{"compound": "Sr5Ga2Bi", "space_group": "#140", "method": "ML-r2SCAN+rVV10", "shear elastic modulus [GPa]": 18.2}